Values estimated by a neural network for possibly hypothetical materials (not calculations):

* GaSb₀.₅As₀.₅/In₀.₁₈₇₅Al₀.₈₁₂₅As₀.₈₁₂₅Sb₀.₁₈₇₅ heterojunction, coherently strained to (001)-oriented InP: ML-HSE06 with spin–orbit coupling (remark: this method failed a lab check) conduction band offset Ec(In₀.₁₈₇₅Al₀.₈₁₂₅As₀.₈₁₂₅Sb₀.₁₈₇₅) − Ec(GaAs₀.₅Sb₀.₅) 0.36 eV
* gallium phosphide/In₀.₂₅Ga₀.₇₅As₀.₂₅P₀.₇₅ heterojunction, coherently strained to (001)-oriented GaAs: ML-HSE06 with spin–orbit coupling (remark: this method failed a lab check) conduction band offset Ec(In₀.₂₅Ga₀.₇₅As₀.₂₅P₀.₇₅) − Ec(GaP) 0.17 eV
* In₀.₈₇₅Al₀.₁₂₅As₀.₇₅Sb₀.₂₅/AlSb₀.₉₃₇₅As₀.₀₆₂₅ heterojunction, coherently strained to (001)-oriented InAs: ML-HSE06 with spin–orbit coupling (remark: this method failed a lab check) valence band offset Ev(In₀.₈₇₅Al₀.₁₂₅As₀.₇₅Sb₀.₂₅) − Ev(AlAs₀.₀₆₂₅Sb₀.₉₃₇₅) 0.03 eV
* La5SnSb9Ir2Pd18 in P1: ML-DFT-r2SCAN heat of formation -0.75 eV/atom
* Sb(SeH)Se (112) surface in Pnma: ML-r²SCAN+rVV10 ionization potential 5.57 eV
* potassium tellurate (K₂TeO₄) in Fddd: ML-DFT-HSE06 estimated VBM–CBM gap 4.69 eV
* amorphous Sn0.8Nb0.2O2.1 on GaSb: ML-r²SCAN with hybrid band edges (remark: a learned potential made the glass; this method failed a lab check) conduction-band offset ΔEc (Sn₀.₈Nb₀.₂O₂.₁ relative to GaSb) -0.33 eV
* Ni₃ZnPtO₆ in R3̄c: ML-DFT-r2SCAN estimated VBM–CBM gap 1.89 eV
* Ca₂TiSnGe₂O₁₀ in Pnma: ML-DFT-r2SCAN electron effective mass m* 2.56 m0
* Pt alloyed with Re (T = 650 K): ML-DFT-r2SCAN Gibbs free energy of grain boundary segregation 0.00 eV
* hexagonal cobalt (0001) grown on tetragonal titanium trialuminide (101): ML-r²SCAN+rVV10 (remark: this method failed a lab check) work of separation per unit area 4.06 J m-2
* gallium arsenide (001) covered by osmium diboride: ML-DFT-r2SCAN interface energy 1.82 J m-2